Predictions of a model fitted to DFT for real and hypothetical materials.

ML-r2SCAN with hybrid band edges predicts that a film of a-Ga0.6Y0.4O1.5 on 4H-SiC (remark: a learned potential made the glass; this method failed a lab check) has an electron barrier height of -0.41 eV. ML-r2SCAN predicts that Li8SbNb7O24 (R3) (remark: without LO-TO splitting) has a maximum zone-center phonon frequency (no LO-TO splitting) of 882 cm^-1. ML-r2SCAN gives ScCoPtAl (F-43m) a plasma frequency of 3.97 eV. ML-HSE06 with spin–orbit coupling predicts that the Ge0.21875Si0.78125/Ge0.4375Si0.5625 heterojunction grown on Si0.78125Ge0.21875(001) (remark: this method failed a lab check) has an Ec(second layer) - Ec(first layer) of 0.12 eV. ML-r2SCAN with HSE06 band edges predicts that Ca5Au3 on a Ge (111) substrate (remark: this method failed a lab check) has an electron barrier height of 0.47 eV. ML-r2SCAN+rVV10 gives I-42d AgGaSe2(110) on I-42d ZnGeAs2(110), fit 2 (remark: this method failed a lab check) an ideal work of separation (W_sep) of 1.14 J m-2. ML-r2SCAN with HSE06 band edges predicts that MoP on a GaAs (110) substrate (remark: this method failed a lab check) has an electron barrier height of 0.57 eV. ML-HSE06 predicts that amorphous Si60Ti31Ta9 oxide (remark: a learned potential made the glass) has an estimated Eg (with band tails) of 4.70 eV. ML-r2SCAN+rVV10 predicts that the (11-1) surface of Y5N6 (C2/m) has a surface energy of 1.28 J m-2. ML-r2SCAN+rVV10 predicts that Ca7Nb4MoO20 (Pm) has a formation energy from the elements of -3.17 eV atom⁻¹. ML-r2SCAN+rVV10 with HSE06 band edges predicts that monolayer SnO on Au(110) (remark: this method failed a lab check) has an electron barrier height of 1.60 eV. ML-r2SCAN predicts that TiC4 (P63/mmc) has a compression modulus of 235 GPa.